Predictions of a model fitted to DFT for possibly hypothetical materials

compound & symmetry & functional & gap slope with pressure [meV/GPa] \\
\hline
NiBCrO4 & Imma & ML-r²SCAN+U & 7 \\
SrGeF & R-3m & ML-r2SCAN & 36 \\
KBaVO4 & Pnma & ML-r2SCAN & 11 \\
Sr₅In₂As₆ & R-3m & ML-r²SCAN+rVV10 & 13 \\
Ca₁₄Ti₁₃H₂O₃₉ & Pm & ML-r²SCAN+U & 2 \\
Cu₂NiTeO₆ & C2/c & ML-r2SCAN & 2 \\
spinel Co₂MnS₄ & - & ML-r2SCAN & -13 \\
BaCa₃O₈ & P-1 & ML-r²SCAN+U & 12 \\
La₄Cr₃MoO₁₂ & P4/mmm & ML-r²SCAN+U & -7 \\
Li₆Cd₆Si₃Te₁₀Se₅ & P2/c & ML-r²SCAN+rVV10 & -8 \\
Na₃Sb & P6₃/mmc & ML-r²SCAN+rVV10 & 109 \\
MgHf2O5 & Cmcm & ML-r²SCAN+U & 19 \\